Calculated results with some random noise added

According to approximate HSE06, magnesium in place of one silicon atom in 4H-SiC has a depth of the 0/-1 level below the CBM of 1.9 eV.
According to approximate HSE06, a complex of an O atom occupying a N site and the N vacancy in sinoite (Si2N2O) has a transition level below conduction band (-1/-2) of 0.95 eV.
At the approximate HSE06 level, the C_O-Zr_Hf pair in monoclinic HfO2 (P21/c) (remark: C_O–Zr_Hf(+6) has rearranged away from the named sites; C_O–Zr_Hf(+6) may not be converged) shows a +6/+4 transition level relative to the CBM (downward) of 3.07 eV.
At the approximate HSE06 level, substitutional Al on the Si sublattice next to As on the Si site in α-quartz SiO2 shows a transition level below conduction band (+1/0) of 7.45 eV.